1. BaCd2Si2O7 in C2/c, no. 15: ML-r²SCAN+U effective mass of a hole (m*_h) 3.5 mₑ
2. NH4SeCN in P21/c, no. 14: ML-r²SCAN+rVV10 effective mass of a hole (m*_h) 2.14 mₑ
3. Se9H14BrNO in Cc, no. 9: ML-r²SCAN+rVV10 effective mass of a hole (m*_h) 5.0 mₑ
4. C4H4N4Cl2 in P21/c, no. 14: ML-r²SCAN+rVV10 effective mass of a hole (m*_h) 5.2 mₑ
5. Rb2SnPd7S10 in R3m, no. 160: ML-r²SCAN+rVV10 effective mass of a hole (m*_h) 2.87 mₑ
6. Mg6V3Co3Ge4Pb2 in Cc, no. 9: ML-DFT-r2SCAN effective mass of a hole (m*_h) 1.94 mₑ
7. Ca3GaN3 in P2, no. 3: ML-r²SCAN+rVV10, averaged at 300 K direction-averaged hole mass 2.63 mₑ
8. CuCaP4O12 in C2/c, no. 15: ML-DFT-r2SCAN effective mass of a hole (m*_h) 20.3 mₑ
9. TlPd2O3 in P-3m1, no. 164: ML-DFT-r2SCAN effective mass of a hole (m*_h) 0.98 mₑ
10. Y2Ag3BiSe6 in C2/m, no. 12: ML-DFT-r2SCAN effective mass of a hole (m*_h) 0.34 mₑ
11. AsF5 in P63/mmc, no. 194: ML-r²SCAN+rVV10 effective mass of a hole (m*_h) 15.1 mₑ
12. Sm3NiAlO7 in P63, no. 173: ML-DFT-r2SCAN effective mass of a hole (m*_h) 6.9 mₑ
13. MnBi2Se4 in Fd-3m: ML-DFT-r2SCAN effective mass of a hole (m*_h) 1.35 mₑ
14. NaDyMo2O8 in P2/c, no. 13: ML-DFT-r2SCAN effective mass of a hole (m*_h) 3.8 mₑ
15. Mg(AtO3)2·4H2O in I-42d: ML-r²SCAN+rVV10 effective mass of a hole (m*_h) 4.9 mₑ
16. Sr2Cu3TaO6 in P63/mcm, no. 193: ML-DFT-r2SCAN effective mass of a hole (m*_h) 5.9 mₑ
17. SnGe2Si5 in R-3m: ML-DFT-r2SCAN effective mass of a hole (m*_h) 0.272 mₑ
18. Si3GeTe4 in R3m, no. 160: ML-r²SCAN+rVV10 effective mass of a hole (m*_h) 0.143 mₑ
19. MnFeS2 in P-4m2: ML-r²SCAN+rVV10 effective mass of a hole (m*_h) 4.6 mₑ
20. Na6WNiAs4 in I222, no. 23: ML-r²SCAN+rVV10 effective mass of a hole (m*_h) 1.55 mₑ
21. LiAgAl2Se4 in I-4m2, no. 119: ML-DFT-r2SCAN effective mass of a hole (m*_h) 1.06 mₑ
22. CsRb3Au6S5 in P31m, no. 157: ML-r²SCAN+rVV10 effective mass of a hole (m*_h) 4.2 mₑ
23. Na2Th2ScInRh2S11 in P21, no. 4: ML-DFT-r2SCAN effective mass of a hole (m*_h) 1.88 mₑ
24. KAlBi4 in Pnma: ML-r²SCAN+rVV10 effective mass of a hole (m*_h) 0.45 mₑ
25. Tl4Co2Ge8AtCl13 in Pmm2, no. 25: ML-r²SCAN+rVV10 effective mass of a hole (m*_h) 0.57 mₑ
26. Rb2LiAlH6 in Fm-3m, no. 225: ML-DFT-r2SCAN effective mass of a hole (m*_h) 1.06 mₑ
27. KCdScBr6 in P-31c: ML-r²SCAN+rVV10 effective mass of a hole (m*_h) 5.7 mₑ
28. HgGa2Se4 in I-4, no. 82: ML-DFT-r2SCAN effective mass of a hole (m*_h) 0.78 mₑ
29. Ca4P2Te in I-42d, no. 122: ML-r²SCAN+rVV10 effective mass of a hole (m*_h) 0.61 mₑ
30. ZnV2O6 in C2/c, no. 15: ML-DFT-r2SCAN effective mass of a hole (m*_h) 2.98 mₑ
31. BaCaZrTe2Se2 in P1, no. 1: ML-r²SCAN+rVV10 effective mass of a hole (m*_h) 0.49 mₑ
32. Ba2Sr4Br4Cl2O3 in P21/m, no. 11: ML-r²SCAN+rVV10 effective mass of a hole (m*_h) 10.5 mₑ